ML-r2SCAN+rVV10 predicts that monolayer MoS2 on Pd(100) has an unrelaxed work of adhesion of 1.66 J m-2. ML-r2SCAN+rVV10 gives monolayer Bi2Te3 on ZrSiS an unrelaxed work of adhesion of 0.31 J m-2.